Approximate values from a learned model for known or invented materials (not first-principles results):

Calculations on tetragonal H8 K3 Mn1 Np1 in I4/mcm, no. 140 with ML-DFT-r2SCAN yield a hole effective mass of 15 mₑ.

Calculations on orthorhombic As4 P4 Pt4 Sr5 in Cmcm, no. 63 with ML-DFT-r2SCAN yield a K$_{0}$ of 83 GPa.

Calculations on V2C on InGaP2(001) with ML-r²SCAN with HSE06 band edges (remark: this method failed a lab check) yield a φ$_{Bn}$ of 0.8 eV.

Calculations on orthorhombic Ca1 Ga1 Nb6 in Cmcm, no. 63 with ML-DFT-r2SCAN yield an estimated E$_{g}$ of 0.0 eV.

Calculations on spinel Zn$_{2}$SiO$_{4}$(1 1 0) (from the bulk band edges) with ML-DFT-HSE06 yield an ionization potential (IP) of 8.2 eV.

With ML-r²SCAN+rVV10, we obtain for orthorhombic Cl3 Mo2 N1(3 1 0) in Pbcn, no. 60 a surface energy σ of 0.2 J m-2.

Calculations on monoclinic Gd2 La2 O7 Se3 Si2 in P2$_{1}$/c, no. 14 with ML-DFT-HSE06 yield an estimated E$_{g}$ of 3.2 eV.

Calculations on the (110) surface of V3NiC3 in Cmcm with ML-DFT-r2SCAN yield an E$_{vac}$ − E$_{F}$ of 4.3 eV.

Calculations on orthorhombic ordered TiFeSi$_{0.75}$Ge$_{2.25}$ in C222$_{1}$, no. 20 with ML-DFT-r2SCAN yield an estimated E$_{g}$ of 0.0 eV.

Calculations on orthorhombic Al1 N4 Ta1 Ti1 in Pmma, no. 51 with ML-DFT-r2SCAN yield a resistivity ρ at 300 K of 69 μΩ·cm.

With ML-DFT-HSE06, we obtain for tetragonal Gd1 O8 Ta2 Y1(1 0 0) in I4$_{1}$/a, no. 88 (from the bulk band edges) an ionization potential (IP) of 8.1 eV.

With ML-DFT-HSE06, we obtain for rhombohedral Ag1 F6 W1 in R$\bar{3}$m, no. 166 an estimated E$_{g}$ of 2.2 eV.

With ML-DFT-r2SCAN, we obtain for amorphous Hf$_{0.96}$Ti$_{0.04}$O$_{2}$ (remark: a learned potential made the glass) a static dielectric constant of 20.

With ML-r²SCAN+rVV10, we obtain for monoclinic Mn1 S7 Sb4 in C2/m, no. 12 an electron band mass of 0.3 mₑ.

Calculations on F at the Se position in rhombohedral Ba1 Bi2 Se4 in R$\bar{3}$m, no. 166 (in the growth that favours it most) with ML-r²SCAN+rVV10 with HSE06 band edges (remark: further charges may be stable) yield a defect formation energy with E$_{F}$ halfway between the VBM and CBM of 0.7 eV.

Calculations on a neutral O-site vacancy in monoclinic Mn2 O8 Po1 Si2 in Cm, no. 8 (O-rich) with ML-r²SCAN+U yield a ΔE$_{f}$ of 3.5 eV.